Properties predicted by machine learning.

When K14Mn2O9 (P-3, trigonal) is calculated with ML-r2SCAN+U, the d ln μ/d ln V of the magnetic moment μ is -0.01. When Sr7Li2Ca7Pd2 (Cmmm) is calculated with ML-r²SCAN, the DOS(EF) (with SOC) is 0.86 per eV per atom. We ran ML-r²SCAN on HfFZnCu (I-4m2, tetragonal) and found that its characteristic Debye temperature Θ is 264 K. We ran ML-r²SCAN on PdSnGe (Cmce, orthorhombic) and found that its avg. Im ε_inter for λ from 800 to 2500 nm is 46.1. When ScSeF (P4/nmm) is calculated with ML-r²SCAN, the polaronic binding energy of a hole is 57 meV. When Ni4RhZn (P4/mmm, tetragonal) is calculated with ML-r²SCAN, the volume-normalised absorption cross-section of a small spherical particle in water over 700–1350 nm is 3.20 μm²/μm³. We ran ML-r²SCAN on Sr9IrO10 (C2/c) and found that its vibrational Helmholtz energy A_vib at 100 K is 40.2 meV atom⁻¹. We ran ML-r²SCAN on Y7Ga (Fm-3m, cubic) and found that its R at λ = 633 nm is 61.5 %. We ran ML-r²SCAN on La3AlGa (Cmcm) and found that its ratio of bulk to shear moduli (K/G) is 1.76. We ran ML-r2SCAN+rVV10 on AgAuI4 (P21/c, monoclinic) and found that its specific heat at constant volume at 298 K is 0.181 J g⁻¹ K⁻¹. When RuGe3Se2S6 (P-6m2, hexagonal) is calculated with ML-r2SCAN+rVV10 shifted to the HSE06 gap, the birefringence value (Δn) at λ = 589 nm is 0.52. We ran ML-r2SCAN+rVV10 shifted to the HSE06 gap on C12H12Cl2N2S3 (P-1, triclinic) and found that its birefringence value (Δn) at λ = 589 nm is 0.58.